Machine-learning estimates, not calculations

{"compound": "tetragonal CsN₃(112) covered by tetragonal FeGa₃(101)", "method": "ML-r²SCAN+rVV10", "W_sep [J/m²]": 0.81}